Sr7Au3 (P63mc) was studied in ML-r²SCAN, where its universal anisotropy index equals 0.31. Within ML-r²SCAN, Cu2RhCr (I-4m2) is found to have a resistivity times mean free path of 15.3 ×10⁻¹⁶ Ω m². Y4S3 (C2/m) was studied in ML-r²SCAN, where its colour CIELAB (L*) equals 79.9. RaPb2Se2O6F2 (R-3m) was studied in ML-r2SCAN shifted to the HSE06 gap+SOC, where its refractive index at 589 nm (across c) equals 2.08.